Surrogate-model predictions

Q: What does estimated HSE06 give for As on Si's site next to interstitial Na in silicon (remark: shallow levels aren't counted)?
A: The ε(+2/0) − E_V is 0.87 eV.

Q: What does surrogate HSE06 give for a complex of substitutional aluminum on the gallium sublattice and phosphorus in place of one oxygen atom in β-Ga2O3 (remark: shallow levels aren't counted)?
A: The position of the +1/-1 level above the VBM is 2.65 eV.

Task: estimate the surrogate HSE06 result for the Cl interstitial and Ca occupying one In site side by side in bixbyite In2O3 (Ia-3) (remark: shallow levels aren't counted).
Answer: transition level above valence band (+1/0) 0.41 eV

Task: estimate the ML-HSE06 result for a single Sn atom replacing Al and C occupying one O site side by side in α-Al2O3 (remark: shallow levels aren't counted).
Answer: location of ε(+5/+4) above the valence band edge 1.11 eV

Q: What does estimated HSE06 give for the first-neighbour pair formed by Ge at a site normally held by Si and substitutional Mn on the Si site in beta-Si3N4 (remark: shallow levels aren't counted)?
A: The -2/-4 thermodynamic level (from VBM) is 5.41 eV.

Task: estimate the estimated HSE06 result for a nearest-neighbor pair of molybdenum in place of one zirconium atom and lutetium replacing a zirconium atom in m-ZrO2 (remark: shallow levels aren't counted).
Answer: location of ε(+1/0) above the valence band edge 2.93 eV

Q: What does ML-predicted HSE06 give for the nearest-neighbour configuration of one Si atom in place of a host In atom and a single As atom replacing In in zinc-blende InP (F-43m) (remark: shallow levels aren't counted)?
A: The position of the +2/+1 level above the VBM is 0.54 eV.

Task: estimate the ML-predicted HSE06 result for Hf substituting for Ga next to a V_N vacancy in wurtzite GaN (P63mc) (remark: shallow levels aren't counted).
Answer: E(+2/+1) − E_VBM 2.14 eV